Machine-learning estimates, not calculations

Calculations on Be(0001) on ZnTiO3(10−14) with ML-estimated r2SCAN+rVV10 (remark: this method failed a lab check: a work of adhesion's change between two substrates) yield a work of interfacial separation per unit area of 1.39 J m-2.

With ML-estimated r2SCAN+rVV10, we obtain for the hexagonal Ti(0001)/monoclinic MgWO4(110) interface (remark: this method failed a lab check: work of separation) an interface separation energy of 2.97 J m-2.

With ML-estimated r2SCAN+rVV10, we obtain for the tetragonal CuAl2(110)/fcc Co(110) interface an interface separation energy of 4.04 J m-2.

With ML-estimated r2SCAN+rVV10, we obtain for C2/m TaSb2(001) on P63mc AlN(11-20) (remark: this method failed a lab check: work of separation) an interface separation energy of 1.86 J m-2.

Calculations on P4/mbm RbAlF4(001) on Fm-3m NaI(100) with ML-estimated r2SCAN+rVV10 yield an interface separation energy of 0.14 J m-2.

With ML-estimated r2SCAN+rVV10, we obtain for Cmmm Nb5B6(010) on Pm-3m MgAu(110) an interface separation energy of 3 J m-2.

With ML-estimated r2SCAN+rVV10, we obtain for the L12 HfIr3(111)/hexagonal BaAg5(11-21) interface an interface separation energy of 2.57 J m-2.

With ML-estimated r2SCAN+rVV10, we obtain for P212121 BaGeO3(001) on I41/amd HfSiO4(110) an interface separation energy of 0.87 J m-2.

Calculations on the orthorhombic Cr3C2(100)/sulvanite-type Cu3VSe4(100) interface with ML-estimated r2SCAN+rVV10 (remark: this method failed a lab check: work of separation) yield an interface separation energy of 1.99 J m-2.

With ML-estimated r2SCAN+rVV10, we obtain for Pm-3m Pd3Sn(100) on I4/mmm In(110) an interface separation energy of 3.11 J m-2.

With ML-estimated r2SCAN+rVV10, we obtain for the antiperovskite Ti3AlN(110)/cubic AlAs(100) interface (remark: this method failed a lab check: work of separation) an interface separation energy of 3.34 J m-2.

Calculations on the trigonal ZrSe2(0001)/hexagonal BaAgP(0001) interface with ML-estimated r2SCAN+rVV10 yield an interface separation energy of 0.73 J m-2.

With ML-estimated r2SCAN+rVV10, we obtain for Fm-3m RbBr(100) on R-3m SrNiF6(10-10) an interface separation energy of 0.43 J m-2.

With ML-estimated r2SCAN+rVV10, we obtain for Cmc21 Ca3Ti2O7(100) on I-42d CaGeN2(001) an interface separation energy of 2.02 J m-2.

Calculations on the A15 Nb3Te(100)/scheelite CaWO4(001) interface with ML-estimated r2SCAN+rVV10 (remark: this method failed a lab check: work of separation) yield an interface separation energy of 1.71 J m-2.

With ML-estimated r2SCAN+rVV10, we obtain for P63/mmc Ho(10-10) on C2/m NbSb2(20-1) an interface separation energy of 2.49 J m-2.